Machine-learning estimates for known or invented materials (not first-principles results)

When cubic Si (110) with an orthorhombic ScGe (111) overlayer is calculated with ML-r2SCAN+rVV10 (remark: this method failed a lab check), the work of separation is 2.22 J/m^2. We ran ML-r2SCAN and r2SCAN+rVV10 on HgRb6S4 (space group P6_3mc) and found that its electronic contribution to the dielectric constant is 3.65. We ran ML-DFT (r2SCAN) on NiCaSeO (space group Cm) and found that its effective mass of electrons is 1.45 mₑ. We ran ML-r2SCAN+rVV10 on antimony-tellurium-selenium glass (14 at.% Sb, 21 at.% Te and 65 at.% Se) (remark: a learned potential made the glass) and found that its dens. is 5.00 g/cm³. When Fe4Ba3O12 (space group Im-3m) is calculated with ML-DFT (r2SCAN), the estimated Eg is 0.00 eV. We ran ML-DFT (r2SCAN) on a HfRh3 contact to Cd2SeTe (110) and found that its γ_int is 0.77 J/m^2. We ran ML-r2SCAN, quasi-harmonic to first order on NbSc2B4 (space group Imm2) and found that its average linear CTE at 300 K (r2SCAN) is 6.2 ppm/K. We ran ML-r2SCAN+rVV10 on paired Cr-on-Co and Co-on-Cr antisites in Cr3Al2CoS8 (space group R3m) (charge: 0) and found that its formation energy of a pair of neighbouring anti-site defects is 0.47 eV. We ran ML-hybrid DFT (HSE06) on KGaAgBiS4 (space group F222) and found that its electronic contribution to the dielectric constant is 6.37. We ran ML-DFT (r2SCAN) on a HfNi/a-Al2O3 gate stack, interfacial oxygen 4.5 nm⁻² (remark: a learned potential made the glass; this method failed a lab check) and found that its effective work function (EWF) is 3.86 eV. We ran ML-DFT (r2SCAN) on Bi-doped Nb2O5 glass (22 cation % Bi) (remark: a learned potential made the glass) and found that its static dielectric constant ε0 is 26.2. When a-P2O5 on top of 3C-SiC is calculated with ML-r2SCAN with hybrid band edges (remark: a learned potential made the glass; this method failed a lab check), the conduction band offset (P2O5 relative to 3C-SiC) is 3.83 eV. We ran ML-r2SCAN+rVV10 on MgAcCsTe3(010) (space group Cmcm) and found that its surface energy σ is 0.24 J/m^2. When tetragonal ThOTe (001) with a monoclinic Cu2SiS3 (010) overlayer is calculated with ML-r2SCAN+rVV10 (remark: this method failed a lab check), the work of separation is 0.21 J/m^2. We ran ML-r2SCAN+rVV10 on ZrZn3S5 (space group P3m1) and found that its shear modulus is 28.1 GPa. We ran ML-DFT (r2SCAN) on Rh3Mg4Ca2 (space group C2/m) and found that its estimated Eg is 0.00 eV. When SnCdAg2S4 (space group R3) is calculated with ML-evGW0, the estimated Eg is 1.61 eV. When LaGaO3/LaxY1−xScO3 (x = 0.5), coherently strained to (001)-oriented NdGaO3 is calculated with an ML model of a dielectric-dependent hybrid with spin–orbit coupling (remark: this method failed a lab check), the electron barrier from LaGaO3 into La0.5Y0.5ScO3 is 0.64 eV. When RhNi9Cr5Al6(121) (space group Pnma) is calculated with ML-DFT (r2SCAN), the E_vac − EF is 4.64 eV. When RbCl2(114) (space group I4_1/a) is calculated with ML-DFT (r2SCAN), the surface energy σ is 0.15 J/m^2. When the (221) surface of SrBiO3 (space group Pm-3m) is calculated with ML-DFT (r2SCAN), the E_vac − EF is 4.29 eV. We ran ML-DD-r2SCANH with spin-orbit coupling on C7H9NO3 (space group P2_12_12_1) and found that its estimated Eg is 6.88 eV. When the (910) surface of Zn3In7Te7Rh7O44 (space group Cm) is calculated with ML-DFT (r2SCAN), the surface energy σ is 1.13 J/m^2. We ran ML-DFT (r2SCAN) on CaSr2Li4Ge2N6(201) (space group C2/m) and found that its VBM depth below vacuum is 3.14 eV.